These calculated values have been blurred a little, so none is exact.

Within approximate r²SCAN (Ansatz, on a learned potential's structure, cutoff ev: 700, mesh ang: 32), the average segregation energy per defect for the Ru (101̄1) grain boundary with O at interstitial site 2 comes to about -1.03 eV.
Evaluating the relative energy (As site in the 2nd atomic layer of AlAs vs. main interface site) for selenium occupying the arsenic site at the boundary between the AlAs layer and the underlying GaAs(001) (1.56 x 10^14 cm^-2) with approximate r²SCAN gives about 0.00 eV.
Density functional theory with approximate r²SCAN (VASP, relaxed, k points: 6) puts the segregation energy relative to the bulk for sample 1 of the contact of amorphous Mo₀.₃₃Si₀.₆₇ on silicon with Si replaced by As at plane 5, site 1 (4 Si neighbours) at -0.38 eV.
Approximate HSE metastable (+6/+5) charge transition level above the VBM for C on O's site next to Nb on Hf's site in monoclinic HfO2 (P21/c) (remark: C_O–Nb_Hf(+5) may not be converged): 1.16 eV.
In the case of the Si/Si₀.₇₅Ge₀.₂₅(001) heterojunction with O incorporated interstitially at the interface (1.66 x 10^14 cm^-2) (remark: the alloy is an ordered stand-in; a nearly equal site gives another shift), the shift of ΔE_v and ΔE_c (Si − Si₀.₇₅Ge₀.₂₅) from approximate r²SCAN is about -0.1 eV.
We consider antimony occupying the nitrogen site at the boundary between the Al₀.₂₅Ga₀.₇₅N layer and the underlying GaN(0001) (2.85 x 10^14 cm^-2), for which the approximate r²SCAN dopant energy at the interface relative to that in bulk Al₀.₂₅Ga₀.₇₅N is -0.47 eV.
The energy of the highest saddle point for an impurity jump obtained with approximate r²SCAN for V(Ga)-mediated Hf(Ga) diffusion in gallium(III) antimonide (No. 216, zinc-blende, doubly negative) (remark: At the lowest form or the saddle a carrier is only weakly bound, and spreads over much of the supercell) is about 1.3 eV.
This section concerns As substituting for Si on the film side of the interface between Si and amorphous Ti₀.₆₂Si₀.₃₈ (sample 1, site 8, coordinated by 6 Ti and 2 Si), whose segregation energy relative to the bulk in approximate r²SCAN (Ansatz, on VASP's structure, k points: 4) is -0.75 eV.
Property: (+1/0) charge transition level above the VBM; system: C on Si's site next to Mg on Si's site in 4H-SiC (P63mc); approximate HSE value: about -0.2 eV.
Note that the approximate PBE0 (−4/−5) charge transition level above the VBM for Nb on Hf's site next to a vacancy of Hf in monoclinic HfO2 (P21/c) (remark: Nb_Hf–v_Hf(-4) may not be converged; Nb_Hf–v_Hf(-5) may not be converged; Nb_Hf–v_Hf can rearrange into a lower defect; at or just beyond a band edge in HSE06) is 6.02 eV.
The table lists the approximate HSE metastable (0/−1) charge transition level below the CBM for Ca on Y's site next to Ge on Y's site in cubic Y2O3 (Ia-3) as 0.6 eV.
In the case of the boron–phosphorus complex (B(C)–P(C)) in 4H-carborundum (No. 186), the association energy (B(C)⁰ + P(C)⁺¹ ⇌ (B(C)–P(C))⁺¹, positive = bound) from approximate HSE is 0.37 eV.
In approximate r²SCAN, the E_seg,min associated with Ti solute in Cu at 900 K is about -0.46 eV.
The approximate HSE functional places the association energy (neutral defects, positive = bound) for the germanium–nitrogen complex (Ge(Si)–N(Si)) in diamond cubic elemental silicon at -0.23 eV.
The short answer is that the approximate HSE association energy (Al(Ti)⁻¹ + F(O)⁺¹ ⇌ (Al(Ti)–F(O))⁰, positive = bound) for the aluminum–fluorine complex (Al(Ti)–F(O)) in anatase (titanium(IV) oxide) is 0.21 eV.
Method: approximate HSE; property: association energy (neutral defects, positive = bound); structure: the carbon–oxygen complex (C(B)–O(N)) in hexagonal boron nitride; value: about 1.51 eV.
Applied to the magnesium–sulfur complex (Mg(Hf)–S(O)) in m-hafnium(IV) oxide, approximate PBE0 gives the association energy (Mg(Hf)⁻² + S(O)⁰ ⇌ (Mg(Hf)–S(O))⁻², positive = bound) as 0.87 eV.
With the approximate HSE functional, the (−1/−4) charge transition level above the VBM for the carbon–gallium complex (C(Al)–Ga(Al)) in α-aluminum(III) oxide (No. 167) (remark: C_Al–Ga_Al(-1) has rearranged away from the named sites; C_Al–Ga_Al(-4) has rearranged away from the named sites; the host may rearrange around C_Al–Ga_Al(-4); C_Al–Ga_Al(-4) may not be converged) works out to 5.8 eV.
